orthorhombic Ga2 O5 Sn2 (Pnma) by ML-r2SCAN+rVV10 -> G 33.9 GPa